Estimates for ideal, clean interfaces

According to estimated r²SCAN+rVV10, Cmcm NbB(001) on I41/amd TaBO4(110) (remark: this method failed a lab check: work of separation) has a work of separation per unit area of 1.81 J m-2.

At the estimated r²SCAN+rVV10 level, P6/mmm ThIr5(0001) on Pm-3m ErMg(110) shows a work of separation per unit area of 4.8 J m-2.

According to estimated r²SCAN+rVV10, Fm-3m Th(110) on I41md NbP(101) has a work of separation per unit area of 3.44 J m-2.

According to estimated r²SCAN+rVV10, P63/mmc TiSe(10-10) on P63/mmc Co(0001) has a work of separation per unit area of 2.62 J m-2.

At the estimated r²SCAN+rVV10 level, P4/mmm FeNi(100) on Pm-3m TmTl(100) shows a work of separation per unit area of 3.71 J m-2.

At the estimated r²SCAN+rVV10 level, R-3m Ti5Al2C3(0001) on I-42d ZnGeAs2(110) (remark: this method failed a lab check: work of separation) shows a work of separation per unit area of 3.12 J m-2.

At the estimated r²SCAN+rVV10 level, Im-3m Mo(100) on R-3m CaCN2(11-20) (remark: this method failed a lab check: work of separation) shows a work of separation per unit area of 1.55 J m-2.

According to estimated r²SCAN+rVV10, Fm-3m Pd(110) on F-43m SiC(110) (remark: this method failed a lab check: work of separation) has a work of separation per unit area of 3.48 J m-2.

According to estimated r²SCAN+rVV10, Immm Na2PtO2(011) on P-3m1 MgCl2(0001) has a work of separation per unit area of 0.27 J m-2.

According to estimated r²SCAN+rVV10, Pm-3m PaIr3(100) on Pm-3m TmMg(100) has a work of separation per unit area of 4.7 J m-2.

According to estimated r²SCAN+rVV10, P63/mcm Zr5Al3C(10-11) on Fm-3m RbH(110) (remark: this method failed a lab check: work of separation) has a work of separation per unit area of 1.02 J m-2.

According to estimated r²SCAN+rVV10, Pm-3m VIr3(100) on Pm-3m LaMg(100) has a work of separation per unit area of 4.25 J m-2.

According to estimated r²SCAN+rVV10, I-42d CdSiAs2(110) on I-42d MgGeP2(110) has a work of separation per unit area of 1.57 J m-2.

At the estimated r²SCAN+rVV10 level, P-6m2 TaN(10-11) on P-4m2 Ga2AsP(100) [zincblende (110)] (remark: this method failed a lab check: work of separation) shows a work of separation per unit area of 2.76 J m-2.

According to estimated r²SCAN+rVV10, P4/mmm CoPt(100) on P63/mcm Y5Ge3(10-10) has a work of separation per unit area of 3.67 J m-2.

According to estimated r²SCAN+rVV10, Fm-3m NdS(100) on P-3m1 La2O2S(0001) (remark: this method failed a lab check: work of separation) has a work of separation per unit area of 0.94 J m-2.

At the estimated r²SCAN+rVV10 level, P-31c Ti3O(0001) on Fm-3m ScS(100) shows a work of separation per unit area of 2.35 J m-2.

At the estimated r²SCAN+rVV10 level, P63/mmc Er(10-11) on P63/mmc Hf(0001) shows a work of separation per unit area of 2.9 J m-2.

At the estimated r²SCAN+rVV10 level, Pnma Ir2Si(001) on I41md TaP(001) shows a work of separation per unit area of 5.03 J m-2.

At the estimated r²SCAN+rVV10 level, P-3m1 ZrTe2(0001) on Cmc21 Cs2S3(110) (remark: this method failed a lab check: work of separation) shows a work of separation per unit area of 0.26 J m-2.

According to estimated r²SCAN+rVV10, Fm-3m CaTe(100) on P3121 GeO2(01-11) has a work of separation per unit area of 1.37 J m-2.

At the estimated r²SCAN+rVV10 level, P63mc PbI2(0001) [4H polytype] on P63/mmc GaS(0001) shows a work of separation per unit area of 0.15 J m-2.

According to estimated r²SCAN+rVV10, Pm-3m TmTl(100) on Fm-3m MgO(100) (remark: this method failed a lab check: work of separation) has a work of separation per unit area of 0.83 J m-2.

According to estimated r²SCAN+rVV10, P-6m2 LiPd(10-11) on Pm-3m FeCo(110) has a work of separation per unit area of 2.79 J m-2.